# A fitted model's guesses for known or invented materials (not first-principles results)

amorphous Ge10S90 by ML-r2SCAN+D3 (remark: a learned potential made the glass) -> formation energy per atom (ΔEf) -0.05 eV atom⁻¹
(20-21) HfV3 surface (P6_3/mmc) by ML-BEEF-vdW, on RPBE's structures -> H adsorption energy (BEEF-vdW) -0.97 eV
largely disordered ScHf on top of a-Al2O3, with 4.5 O/nm² at the interface by ML-r²SCAN (remark: a learned potential made the glass; this method failed a lab check) -> Φm,eff 3.34 eV
(0001) TiAs2O6Cl2 surface (P-3m1), from the bulk band edges by ML-HSE -> valence band maximum below the vacuum level 8.75 eV
ML MoSi2N4 contacted by NbS2 by ML-r2SCAN+rVV10 with HSE06 band edges (remark: this method failed a lab check) -> Schottky barrier height for electrons 2.00 eV
(1 1 0) Ag2CdSiSe4 surface (Pmn2_1), from the bulk band edges by ML-HSE -> valence band maximum below the vacuum level 5.75 eV
As2Mo3O12 (P21/c), (010) surface by ML-r2SCAN+rVV10 -> surface energy per unit area 0.27 J m-2
(1 1 0) WGa3 surface (Fm-3m) by an ML model of the study of adsorption in HSE06+D4 (starting from r2SCAN's structures) -> ΔE_ads(H2O) at the HSE06-D4 level -0.55 eV
Se-Ga-S glass (34 at.% Ga and 28 at.% S, balance Se) by ML-r2SCAN+rVV10 (remark: a learned potential made the glass) -> E-modulus 32.4 GPa
Pt (111) on a HfC (110) substrate by ML-r2SCAN+rVV10 (remark: this method failed a lab check) -> W_sep 4.97 J m-2
In (101) on a rutile-structured GeO2 (100) substrate by ML-r2SCAN+rVV10 with HSE06 band edges -> Schottky barrier height for electrons -0.34 eV
Te-As-Ge-Si glass (34 at.% As, 17 at.% Ge and 9 at.% Si, balance Te) by ML-r2SCAN+D3 (remark: a learned potential made the glass) -> formation energy per atom (ΔEf) 0.08 eV atom⁻¹
Li2BiAlS4 (C2) by ML-r²SCAN -> ion-clamped dielectric constant 6.48
Cs4(CN)F3 (Aem2) by ML-HSE -> estimated electronic band gap 5.55 eV
Si-In-O glass (cation ratio Si:In = 92:8) by ML-r²SCAN (remark: a learned potential made the glass) -> static k value 4.35
RuAl (110) on a Bi2O3 (−101) substrate by ML-r2SCAN+rVV10 with HSE06 band edges -> Schottky barrier height for electrons 1.41 eV